Calculated results with some random noise added

According to approximate HSE06, Al on Hf's site next to N on O's site in polar orthorhombic HfO2 (remark: Al_Hf–N_O(+4) has rearranged away from the named sites; the host may rearrange around N_O(+5); N_O(+5) may not be converged) has a binding energy of the complex formed via Al_Hf(-1) + N_O(+5) → Al_Hf–N_O(+4) of 3.36 eV.